{"compound": "ML MoSi2N4/Ag(110)", "method": "ML-r²SCAN+rVV10", "unrelaxed work of separation [J/m²]": 0.43}
{"compound": "ML HfS2/HfTe2", "method": "ML-r²SCAN+rVV10", "unrelaxed work of separation [J/m²]": 0.22}
{"compound": "ML MoTe2/HfTe2", "method": "ML-r²SCAN+rVV10", "unrelaxed work of separation [J/m²]": 0.27}
{"compound": "ML PdSe2/Ta2Se", "method": "ML-r²SCAN+rVV10", "unrelaxed work of separation [J/m²]": 0.37}
{"compound": "ML ZrNCl/ZrC(100)", "method": "ML-r²SCAN+rVV10", "unrelaxed work of separation [J/m²]": 0.52}
{"compound": "ML WSe2/Ru(0001)", "method": "ML-r²SCAN+rVV10", "unrelaxed work of separation [J/m²]": 1.30}
{"compound": "ML MoSe2/RhTe2", "method": "ML-r²SCAN+rVV10", "unrelaxed work of separation [J/m²]": 0.33}
{"compound": "ML SnSe/HfSiS", "method": "ML-r²SCAN+rVV10", "unrelaxed work of separation [J/m²]": 0.38}
{"compound": "ML WSSe (Se side down)/Zr(0001)", "method": "ML-r²SCAN+rVV10", "unrelaxed work of separation [J/m²]": 1.70}
{"compound": "monolayer SnSe on Rh(100)", "method": "ML-r²SCAN+rVV10", "unrelaxed work of separation [J/m²]": 3.11}
{"compound": "ML GaTe/Tl(10-10)", "method": "ML-r²SCAN+rVV10", "unrelaxed work of separation [J/m²]": 0.34}
{"compound": "ML GeSe/Re(0001)", "method": "ML-r²SCAN+rVV10", "unrelaxed work of separation [J/m²]": 2.69}
{"compound": "ML GaS/Ru(11-20)", "method": "ML-r²SCAN+rVV10", "unrelaxed work of separation [J/m²]": 1.66}
{"compound": "ML PdSe2/Ca2N", "method": "ML-r²SCAN+rVV10", "unrelaxed work of separation [J/m²]": 2.68}
{"compound": "monolayer SnS on ZrTe2", "method": "ML-r²SCAN+rVV10", "unrelaxed work of separation [J/m²]": 0.31}
{"compound": "ML SnS2/Tl(0001)", "method": "ML-r²SCAN+rVV10", "unrelaxed work of separation [J/m²]": 0.61}
{"compound": "monolayer PbI2 on Ru(10-11)", "method": "ML-r²SCAN+rVV10", "unrelaxed work of separation [J/m²]": 1.14}
{"compound": "monolayer α-In2Se3 (tetrahedral In down) on Mg(0001)", "method": "ML-r²SCAN+rVV10", "unrelaxed work of separation [J/m²]": 1.00}
{"compound": "ML BiOCl/PdTe2", "method": "ML-r²SCAN+rVV10", "unrelaxed work of separation [J/m²]": 0.22}
{"compound": "ML BiOBr/PdBi2", "method": "ML-r²SCAN+rVV10", "unrelaxed work of separation [J/m²]": 0.28}
{"compound": "monolayer InSe on As(01-12)", "method": "ML-r²SCAN+rVV10", "unrelaxed work of separation [J/m²]": 0.28}
{"compound": "ML antimonene/Mg(0001)", "method": "ML-r²SCAN+rVV10", "unrelaxed work of separation [J/m²]": 0.48}
{"compound": "ML HfS2/Fe(110)", "method": "ML-r²SCAN+rVV10", "unrelaxed work of separation [J/m²]": 1.65}
{"compound": "ML phosphorene/Re(10-10)", "method": "ML-r²SCAN+rVV10", "unrelaxed work of separation [J/m²]": 4.82}
{"compound": "monolayer WSSe (Se side down) on Al(111)", "method": "ML-r²SCAN+rVV10", "unrelaxed work of separation [J/m²]": 0.38}
{"compound": "ML arsenene/Bi(01-12)", "method": "ML-r²SCAN+rVV10", "unrelaxed work of separation [J/m²]": 0.34}
{"compound": "ML PtS2/Ti(0001)", "method": "ML-r²SCAN+rVV10", "unrelaxed work of separation [J/m²]": 5.71}
{"compound": "ML WS2/ZrSiS", "method": "ML-r²SCAN+rVV10", "unrelaxed work of separation [J/m²]": 0.30}
{"compound": "ML GaTe/Ca2N", "method": "ML-r²SCAN+rVV10", "unrelaxed work of separation [J/m²]": 1.48}
{"compound": "ML GaS/Pd(110)", "method": "ML-r²SCAN+rVV10", "unrelaxed work of separation [J/m²]": 1.31}
{"compound": "ML PdS2/HfTe2", "method": "ML-r²SCAN+rVV10", "unrelaxed work of separation [J/m²]": 0.26}
{"compound": "ML WSSe (S side down)/NiTe2", "method": "ML-r²SCAN+rVV10", "unrelaxed work of separation [J/m²]": 0.29}